{"formula": "Ca₆NiPt₂Au", "sg": "R3, no. 146", "xc": "ML-r²SCAN", "resistivity times mean free path along worst axis [×10⁻¹⁶ Ω m²]": 31.9}
{"formula": "V₅Ga₄Mn", "sg": "P4/mmm, no. 123", "xc": "ML-r²SCAN", "resistivity times mean free path along worst axis [×10⁻¹⁶ Ω m²]": 55}
{"formula": "TiPdS₂", "sg": "R3m, no. 160", "xc": "ML-r²SCAN+rVV10", "resistivity times mean free path along worst axis [×10⁻¹⁶ Ω m²]": 103}
{"formula": "Y₂Pt₄Zn₅", "sg": "Fmmm, no. 69", "xc": "ML-r²SCAN", "resistivity times mean free path along worst axis [×10⁻¹⁶ Ω m²]": 30.5}